Estimates for ideal, clean interfaces

## rhombohedral zinc carbonate (10-14) with a tetragonal zirconium silicate (110) overlayer
ML-r²SCAN+rVV10 results
work of separation W_sep: 0.37 J/m2

## Pm-3m YB6(111) on R-3m Ba3As2O8(0001)
ML-r²SCAN+rVV10 results
remark: this method failed a lab check: work of separation
work of separation W_sep: 0.8 J/m2

## orthorhombic tantalum monoboride (010) with a tetragonal dizirconium silicide (001) overlayer
ML-r²SCAN+rVV10 results
work of separation W_sep: 5.35 J/m2

## P21/c Pt5Se4(001) on Pmmm KAuO2(011)
ML-r²SCAN+rVV10 results
remark: this method failed a lab check: work of separation
work of separation W_sep: 0.72 J/m2

## hexagonal niobium digermanide (0001) with an orthorhombic Ru4Si3(010) overlayer
ML-r²SCAN+rVV10 results
work of separation W_sep: 3.63 J/m2

## tetragonal molybdenum disilicide (110) with a hexagonal zirconium monotelluride (11-20) overlayer
ML-r²SCAN+rVV10 results
work of separation W_sep: 2.23 J/m2

## tetragonal V3S(100) with a hexagonal hafnium diboride (10-11) overlayer
ML-r²SCAN+rVV10 results
work of separation W_sep: 3.84 J/m2

## tetragonal Si3Ge(110) [diamond structure (100)] with a cubic lithium fluoride (100) overlayer
ML-r²SCAN+rVV10 results
work of separation W_sep: 0.34 J/m2

## trigonal CaZn2P2(0001) with a cubic thorium(100) overlayer
ML-r²SCAN+rVV10 results
remark: this method failed a lab check: work of separation
work of separation W_sep: 1.98 J/m2

## hexagonal titanium aluminum carbide 312 (0001) with a hexagonal technetium(0001) overlayer
ML-r²SCAN+rVV10 results
work of separation W_sep: 5.07 J/m2

## cubic sodium bromide (100) with a tetragonal Hf2Ge(101) overlayer
ML-r²SCAN+rVV10 results
remark: this method failed a lab check: work of separation
work of separation W_sep: 0.57 J/m2

## P4/mmm FePd(001) on Pm-3m ThTe(111)
ML-r²SCAN+rVV10 results
work of separation W_sep: 3.3 J/m2

## cubic lanthanum zirconate (110) with a cubic praseodymium dihydride (110) overlayer
ML-r²SCAN+rVV10 results
remark: this method failed a lab check: work of separation
work of separation W_sep: 1.09 J/m2

## cubic Mo3Ge(110) with a tetragonal Hf3Si2(100) overlayer
ML-r²SCAN+rVV10 results
work of separation W_sep: 4.5 J/m2

## orthorhombic distrontium silicide (100) with a tetragonal CoPt(101) overlayer
ML-r²SCAN+rVV10 results
remark: this method failed a lab check: work of separation
work of separation W_sep: 1.54 J/m2

## trigonal silicon nitride (10-10) with a hexagonal thallium indium disulfide (10-12) overlayer
ML-r²SCAN+rVV10 results
work of separation W_sep: 1.24 J/m2

## orthorhombic magnesium orthosilicate (100) with a hexagonal molybdenum ditelluride (0001) overlayer
ML-r²SCAN+rVV10 results
work of separation W_sep: 0.42 J/m2

## orthorhombic dinickel silicide (001) with a cubic scandium trialuminide (111) overlayer
ML-r²SCAN+rVV10 results
work of separation W_sep: 3.24 J/m2

## trigonal IrGe4(10-11) with an orthorhombic BaPd(010) overlayer
ML-r²SCAN+rVV10 results
work of separation W_sep: 1.73 J/m2

## rhombohedral ScAlCO(01-12) with a hexagonal samarium(0001) overlayer
ML-r²SCAN+rVV10 results
remark: this method failed a lab check: work of separation
work of separation W_sep: 1.8 J/m2

## hexagonal NdGa2(10-12) with a tetragonal TiAlN2(110) [rock salt (100)] overlayer
ML-r²SCAN+rVV10 results
work of separation W_sep: 1.62 J/m2

## hexagonal Ru7B3(0001) with a cubic TiW(111) [bcc (111)] overlayer
ML-r²SCAN+rVV10 results
work of separation W_sep: 6.34 J/m2

## R-3c GaF3(01-12) on F-43m BeS(110)
ML-r²SCAN+rVV10 results
work of separation W_sep: 0.95 J/m2

## orthorhombic gallium(111) with a cubic ScNi2(110) overlayer
ML-r²SCAN+rVV10 results
work of separation W_sep: 3.56 J/m2

## tetragonal strontium molybdate (001) with a cubic VTc(110) overlayer
ML-r²SCAN+rVV10 results
remark: this method failed a lab check: work of separation
work of separation W_sep: 1.52 J/m2

## tetragonal magnesium fluoride (110) with a hexagonal strontium(10-10) overlayer
ML-r²SCAN+rVV10 results
remark: this method failed a lab check: work of separation
work of separation W_sep: 0.64 J/m2

## Fm-3m ScB12(110) on Fm-3m Pt(111)
ML-r²SCAN+rVV10 results
work of separation W_sep: 4.59 J/m2

## cubic calcium sulfide (100) with an orthorhombic silicon diselenide (010) overlayer
ML-r²SCAN+rVV10 results
work of separation W_sep: 0.24 J/m2

## cubic zinc aluminate (110) with a tetragonal lanthanum oxybromide (001) overlayer
ML-r²SCAN+rVV10 results
work of separation W_sep: 0.58 J/m2

## barium(110)/gallium oxide (11−20) (corundum structure) interface
ML-r²SCAN+rVV10 results
remark: this method failed a lab check: a work of adhesion's change between two substrates
work of separation W_sep: 2.05 J/m2

## orthorhombic dicobalt silicide (001) with an orthorhombic niobium monoboride (111) overlayer
ML-r²SCAN+rVV10 results
work of separation W_sep: 4.45 J/m2

## cubic barium fluoride (111) with a tetragonal tetrapalladium sulfide (001) overlayer
ML-r²SCAN+rVV10 results
remark: this method failed a lab check: work of separation
work of separation W_sep: 0.69 J/m2